* Ru2Se in Ama2: ML-r2SCAN+rVV10 cohesive energy 5.38 eV/atom